Machine-learning estimates, not calculations

With surrogate HSE06, we obtain for a nearest-neighbor pair of oxygen on the silicon site and oxygen at a silicon site in Si-I a neutral-state association energy of 3.03 eV.